Machine-learning estimates, not calculations

{"compound": "SiC", "system": "S in interstitial configuration, q = +1, 3C", "method": "ML-predicted r2SCAN", "hopping barrier for long-range diffusion [eV]": 1.87}
{"compound": "HfO2", "space_group": "P21/c", "system": "diffusing W interstitials in charge state 0, monoclinic", "method": "ML-HSE06", "long-range migration barrier [eV]": 3.08}